Estimated by a model fitted to DFT

crystal	method	remark	result
P-3m1 Ti2O(0001) on Pm-3m TlCl(110)	estimated r2SCAN+rVV10	this method failed a lab check: work of separation	interface separation energy 1.7 J/m²
nickel (100) [Fm-3m]/rubidium oxide (111) [Fm-3m]	estimated r2SCAN+rVV10	this method failed a lab check: work of separation	interface separation energy 0.6 J/m²
aluminum phosphide (100) [F-43m]/TaVO5 (100) [Pnma]	estimated r2SCAN+rVV10	-	interface separation energy 1.3 J/m²
CuAl (001) [C2/m]/Mg3NF3 (100) [Pm-3m]	estimated r2SCAN+rVV10	this method failed a lab check: work of separation	interface separation energy 1.3 J/m²
Ta2Te3 (20-1) [C2/m]/trinickel silicide (100) [Pm-3m]	estimated r2SCAN+rVV10	-	interface separation energy 1.7 J/m²
NbIr (110) [P4/mmm]/YGe3 (001) [Cmcm]	estimated r2SCAN+rVV10	-	interface separation energy 3.8 J/m²
scandium monogermanide (111) [Cmcm]/divanadium carbide (010) [Pbcn]	estimated r2SCAN+rVV10	-	interface separation energy 3.2 J/m²
ruthenium (0001) [P63/mmc]/iron palladium (101) [P4/mmm]	estimated r2SCAN+rVV10	-	interface separation energy 4.7 J/m²
Pmmn Cu3Al(001) on Fm-3m LaMg3(100)	estimated r2SCAN+rVV10	-	interface separation energy 2.2 J/m²
YGa2 (11-20) [P6/mmm]/cobalt (10-10) [P63/mmc]	estimated r2SCAN+rVV10	-	interface separation energy 3.2 J/m²
titanium disilicide (001) [Fddd]/Sb2Te2Se (0001) [R-3m]	estimated r2SCAN+rVV10	this method failed a lab check: work of separation	interface separation energy 0.7 J/m²
yttrium diboride (10-11) [P6/mmm]/NbRh3 (111) [Pm-3m]	estimated r2SCAN+rVV10	-	interface separation energy 3.8 J/m²
yttrium diboride (10-10) [P6/mmm]/tin selenide (100) [Pnma]	estimated r2SCAN+rVV10	this method failed a lab check: work of separation	interface separation energy 1.9 J/m²
zinc silicate (11-20) [R-3]/zinc metatitanate (10-14) [R-3]	estimated r2SCAN+rVV10	-	interface separation energy 1.5 J/m²
ruthenium aluminide (100) [Pm-3m]/zinc rhodium oxide (100) [Fd-3m]	estimated r2SCAN+rVV10	this method failed a lab check: work of separation	interface separation energy 3.6 J/m²
Fm-3m TaC(100) on Fm-3m Li3Sb(110)	estimated r2SCAN+rVV10	this method failed a lab check: work of separation	interface separation energy 1.1 J/m²
titanium disilicide (010) [Cmcm]/zirconia (110) [Pca21]	estimated r2SCAN+rVV10	this method failed a lab check: work of separation	interface separation energy 1.8 J/m²
zirconium pentatelluride (010) [Cmcm]/Ti2AlC (0001) [P63/mmc]	estimated r2SCAN+rVV10	-	interface separation energy 2.4 J/m²
Os(0001) on RuO2(101) (rutile structure)	estimated r2SCAN+rVV10	this method has passed no lab check, and failed one on pairs that react	work of interfacial separation per unit area 3 J/m²
Ti2GaN (10-10) [P63/mmc]/gallium (111) [Cmce]	estimated r2SCAN+rVV10	-	interface separation energy 1.9 J/m²
dimolybdenum boride (101) [I4/mcm]/thorium mononitride (100) [Fm-3m]	estimated r2SCAN+rVV10	-	interface separation energy 3.3 J/m²
Fm-3m PrH2(110) on Pnma IrSi(010)	estimated r2SCAN+rVV10	-	interface separation energy 2.3 J/m²
bismuth (01-12) [R-3m]/lanthanum oxyorthosilicate (010) [P21/c]	estimated r2SCAN+rVV10	this method failed a lab check: work of separation	interface separation energy 0.5 J/m²
Nb4N5 (100) [I4/m]/Ge2As2Te5 (0001) [P-3m1]	estimated r2SCAN+rVV10	this method failed a lab check: work of separation	interface separation energy 1.1 J/m²
silver gallium sulfide (101) [I-42d]/aluminum arsenide (110) [F-43m]	estimated r2SCAN+rVV10	-	interface separation energy 0.8 J/m²
ScPt3 (110) [Pm-3m]/Pt2Si3 (0001) [P63/mmc]	estimated r2SCAN+rVV10	-	interface separation energy 4.1 J/m²
dimolybdenum nitride (001) [I41/amd]/potassium tetrachloropalladate(II) (001) [P4/mmm]	estimated r2SCAN+rVV10	this method failed a lab check: work of separation	interface separation energy 1.3 J/m²
yttrium oxide (110) [Ia-3]/gadolinium orthogallate (100) [Pnma]	estimated r2SCAN+rVV10	-	interface separation energy 1.9 J/m²
R-3m Bi(0001) on P-3m1 SrMg2Sb2(0001)	estimated r2SCAN+rVV10	this method failed a lab check: work of separation	interface separation energy 0.6 J/m²
interface between sodium (110) and Sn-terminated calcium stannate (010)	estimated r2SCAN+rVV10	this method failed a lab check: a work of adhesion's change between two substrates	work of interfacial separation per unit area 1.8 J/m²
titanium aluminide (001) [P4/mmm]/IrGe (011) [Pnma]	estimated r2SCAN+rVV10	-	interface separation energy 4.2 J/m²
I41md TaAs(001) on I-42m Zr3GeO8(001)	estimated r2SCAN+rVV10	this method failed a lab check: work of separation	interface separation energy 1.2 J/m²